Machine-learning estimates, not calculations

At the estimated r²SCAN+rVV10 level, orthorhombic ThSe2(001) on top of monoclinic BiO2(11-1) shows a work of separation W_sep of 1.48 J m⁻². At the estimated r²SCAN+rVV10 level, cubic ScPtSb(110) on top of tetragonal NaMgAs(001) shows a work of separation W_sep of 0.68 J m⁻². According to estimated r²SCAN+rVV10, orthorhombic Cu3Sn(100) on top of hexagonal Ti3Se4(10-10) has a work of separation W_sep of 1.2 J m⁻². According to estimated r²SCAN+rVV10, cubic Ir(100) on top of cubic Si(111) (remark: this method failed a lab check: work of separation) has a work of separation W_sep of 4.62 J m⁻². According to estimated r²SCAN+rVV10, I4/mmm Gd2BiO2(103) on P63/mmc Sc2O2S(0001) (remark: this method failed a lab check: work of separation) has a work of separation W_sep of 0.96 J m⁻². At the estimated r²SCAN+rVV10 level, orthorhombic K2Se3(010) on top of tetragonal Sr2TiO4(001) shows a work of separation W_sep of 0.49 J m⁻². According to estimated r²SCAN+rVV10, cubic Pd3Sn(100) on top of tetragonal LaOF(100) (remark: this method failed a lab check: work of separation) has a work of separation W_sep of 0.94 J m⁻². At the estimated r²SCAN+rVV10 level, L10 NbIr(110) on top of hexagonal TiB2(10-12) shows a work of separation W_sep of 4.77 J m⁻². At the estimated r²SCAN+rVV10 level, α-Pa(101) on top of tetragonal CdGeAs2(100) (remark: this method failed a lab check: work of separation) shows a work of separation W_sep of 2.68 J m⁻². According to estimated r²SCAN+rVV10, bcc Ta(111) on top of orthorhombic Sr2Ge(100) (remark: this method failed a lab check: work of separation) has a work of separation W_sep of 1.71 J m⁻². According to estimated r²SCAN+rVV10, Sr(111) deposited on PtSi(011) (MnP type) (remark: this method has passed no lab check, and failed one on pairs that react) has a work of separation W_sep of 2.4 J m⁻². According to estimated r²SCAN+rVV10, δ-Ni2Si(001) on top of cubic ScAl3(111) has a work of separation W_sep of 3.35 J m⁻².